Output of a DFT surrogate

Within ML-DFT (r2SCAN), CrGaSi in Fdd2 is found to have a largest spin moment within a sphere of 1.8 μB.